## MgTiO3(0001) (ilmenite type)–CoAl(110) interface
ML-r2SCAN+rVV10 with HSE06 band edges results
n-type barrier height: 1.86 eV

## BaWO4(101) (scheelite type)–In(101) interface
ML-r2SCAN+rVV10 with HSE06 band edges results
n-type barrier height: 2.24 eV

## CaF2(111) (fluorite type)–Ni(001) interface
ML-r2SCAN+rVV10 with HSE06 band edges results
n-type barrier height: 3.67 eV

## In(101) on BaF2(111) (fluorite structure)
ML-r2SCAN+rVV10 with HSE06 band edges results
n-type barrier height: 3.01 eV

## Bi2O3(−101) (bismite type)–Zn(0001) interface
ML-r2SCAN+rVV10 with HSE06 band edges results
n-type barrier height: 1.33 eV

## HfSiO4(101) (zircon type)–Ta(110) interface
ML-r2SCAN+rVV10 with HSE06 band edges results
n-type barrier height: 2.74 eV

## YAlO3(010) (orthorhombic perovskite type)–RuAl(110) interface
ML-r2SCAN+rVV10 with HSE06 band edges results
n-type barrier height: 3.89 eV

## MgO(001) (rock salt type)–Pd(111) interface
ML-r2SCAN+rVV10 with HSE06 band edges results
n-type barrier height: 4.13 eV

## LiYF4(101) (scheelite type)–Sb(0001) interface
ML-r2SCAN+rVV10 with HSE06 band edges results
n-type barrier height: 4.47 eV

## Si3N4(0001) (β-silicon nitride structure)–Ga(010) interface
ML-r2SCAN+rVV10 with HSE06 band edges results
n-type barrier height: 3.65 eV

## MgTiO3(0001) (ilmenite type)–Ti(0001) interface
ML-r2SCAN+rVV10 with HSE06 band edges results
n-type barrier height: 0.49 eV

## LiYF4(112) (scheelite type)–Ta(110) interface
ML-r2SCAN+rVV10 with HSE06 band edges results
n-type barrier height: 3.61 eV

## Ag(111) on SiO2(101) (α-cristobalite structure)
ML-r2SCAN+rVV10 with HSE06 band edges results
n-type barrier height: 3.64 eV

## Ta2O5(111) (B-type pentoxide type)–Os(0001) interface
ML-r2SCAN+rVV10 with HSE06 band edges results
n-type barrier height: 1.37 eV

## YF3(001) (β-YF3 type)–Ag(001) interface
ML-r2SCAN+rVV10 with HSE06 band edges results
n-type barrier height: 4.27 eV

## TeO2(100) (paratellurite type)–Ni(001) interface
ML-r2SCAN+rVV10 with HSE06 band edges results
n-type barrier height: 2.06 eV

## Cd(0001) on AlF3(11−20) (rhombohedral trifluoride structure)
ML-r2SCAN+rVV10 with HSE06 band edges results
n-type barrier height: 1.11 eV

## NaTaO3(001) (orthorhombic perovskite type)–TiAl(101) interface
ML-r2SCAN+rVV10 with HSE06 band edges results
n-type barrier height: -0.04 eV

## Os(0001) on MgAl2O4(001) (spinel structure)
ML-r2SCAN+rVV10 with HSE06 band edges results
n-type barrier height: 3.67 eV

## CaO(001) (rock salt type)–Li(110) interface
ML-r2SCAN+rVV10 with HSE06 band edges results
n-type barrier height: 1.35 eV

## Al2O3(0001) (corundum structure)–Sc(0001) interface
ML-r2SCAN+rVV10 with HSE06 band edges results
n-type barrier height: 3.24 eV

## Rh(001) on MgGa2O4(001) (spinel structure)
ML-r2SCAN+rVV10 with HSE06 band edges results
n-type barrier height: 1.86 eV

## Pd(111) on YOF(0001) (rhombohedral oxyfluoride structure)
ML-r2SCAN+rVV10 with HSE06 band edges results
n-type barrier height: 3.85 eV

## Ti-terminated PbTiO3(100) (tetragonal perovskite type)–NiAl(110) interface
ML-r2SCAN+rVV10 with HSE06 band edges results
n-type barrier height: 0.55 eV